a zinc monoantimonide (100)/silver gallium selenide (101) junction was studied in ML-r2SCAN+rVV10 (remark: this method failed a lab check), where its work of separation equals 0.6 J/m².